Machine-learning estimates, not calculations

| formula | functional | remark | W_sep [J/m^2] |
|---|---|---|---|
| P6₃/mmc Ho(101̄1)/P6₃/mmc WB₂(0001) junction | surrogate r2SCAN+rVV10 | - | 3.93 |
| Pnma Co₂Si(101)/I4̄2d AgAlSe₂(110) junction | surrogate r2SCAN+rVV10 | this method failed a lab check: work of separation | 2 |
| Fm3̄m TaC(100)/R3̄m BaGeF₆(101̄0) junction | surrogate r2SCAN+rVV10 | this method failed a lab check: work of separation | 0.74 |
| Pm3̄n Mo₃Ga(110)/P2₁/m ZrTe₃(001) junction | surrogate r2SCAN+rVV10 | - | 2.41 |